Surrogate-model predictions

{"compound": "AlN", "system": "Te_N–Hf_Al center", "method": "surrogate hybrid DFT (HSE06)", "Eb (p-type limit, EF = Ev, energy cost of separating the pair) [eV]": -0.98}